Estimated by a model fitted to DFT

Crystal, Functional, Remark, Result
Pm-3n W(111) on P63/mmc MoTe2(0001), ML-r2SCAN+rVV10, this method failed a lab check: work of separation, separation work 1.96 J/m²
cubic Ir(111)/perovskite LaRhO₃(100) junction, ML-r2SCAN+rVV10, this method failed a lab check: work of separation, separation work 2.58 J/m²
Fm-3m Co(100) on Fm-3m LaSb(100), ML-r2SCAN+rVV10, -, separation work 2.18 J/m²
tetragonal Ba₂ZrO₄(001)/NaCl-type LiH(100) junction, ML-r2SCAN+rVV10, -, separation work 0.66 J/m²
trigonal Co₂AlSi₂(0001)/cubic PbTe(100) junction, ML-r2SCAN+rVV10, this method failed a lab check: work of separation, separation work 0.84 J/m²
fcc Au(100)/orthorhombic Rh₂O₃(001) junction, ML-r2SCAN+rVV10, this method failed a lab check: work of separation, separation work 1.85 J/m²
cubic RuAl(100)/rhombohedral MgAl₂Se₄(0001) junction, ML-r2SCAN+rVV10, this method failed a lab check: work of separation, separation work 1.63 J/m²
R-3m CuGaO2(01-12) on Immm Rb2PtS2(011), ML-r2SCAN+rVV10, -, separation work 0.67 J/m²
tetragonal BaTiO₃(100)/perovskite YScO₃(001) junction, ML-r2SCAN+rVV10, -, separation work 1.61 J/m²
L12 NbIr₃(111)/orthorhombic V₂B₃(111) junction, ML-r2SCAN+rVV10, -, separation work 4.44 J/m²
cubic CdS(111)A/hexagonal CaAgP(10-10) junction, ML-r2SCAN+rVV10, -, separation work 1.52 J/m²
cubic BaTe(100)/cubic BeSe(110) junction, ML-r2SCAN+rVV10, -, separation work 0.32 J/m²
hexagonal SrAg₅(0001)/hexagonal MoSe₂(0001) junction, ML-r2SCAN+rVV10, this method failed a lab check: work of separation, separation work 0.87 J/m²
P63/mmc BaNiO3(10-10) on P63/mmc MoTe2(0001), ML-r2SCAN+rVV10, -, separation work 0.31 J/m²
C2/c SrAl4O7(001) on Fm-3m Na2O(110), ML-r2SCAN+rVV10, -, separation work 1.51 J/m²
cubic LaSe(100)/cubic C(111) junction, ML-r2SCAN+rVV10, this method failed a lab check: work of separation, separation work 3.34 J/m²
Pu2C3-type Y₂C₃(100)/tetragonal BaCu₂O₂(001) junction, ML-r2SCAN+rVV10, this method failed a lab check: work of separation, separation work 2.03 J/m²
tetragonal Pd₄S(100)/cubic BN(110) junction, ML-r2SCAN+rVV10, this method failed a lab check: work of separation, separation work 1.55 J/m²
hexagonal WN(10-12)/emplectite BiCuS₂(001) junction, ML-r2SCAN+rVV10, this method failed a lab check: work of separation, separation work 2.67 J/m²
tetragonal MgH₂(100)/tetragonal Ba₂ZrO₄(110) junction, ML-r2SCAN+rVV10, -, separation work 1.12 J/m²
Ti(0001)/YVO₄(110) interface, ML-r2SCAN+rVV10, this method failed a lab check: a work of adhesion's change between two substrates, ideal work of separation (W_sep) 2.44 J/m²
FeB-type ZrGe(110)/tetragonal Pt₃Ge(112) junction, ML-r2SCAN+rVV10, -, separation work 3.75 J/m²
Pt3Sn(111) on LiYF4(112) (scheelite structure), ML-r2SCAN+rVV10, this method failed a lab check: a work of adhesion's change between two substrates, ideal work of separation (W_sep) 0.45 J/m²
rhombohedral Te₄O₉(0001)/trigonal SnS₂(0001) junction, ML-r2SCAN+rVV10, -, separation work 0.22 J/m²